Machine-learning estimates, not calculations

{"formula": "monoclinic HfO2", "case": "complex of interstitial Mn and an extra, interstitial O atom", "xc": "ML-estimated HSE06", "binding energy (attraction positive) for Mn_i(+2) + O_i(-2) → Mn_i–O_i(0) [eV]": 1.59}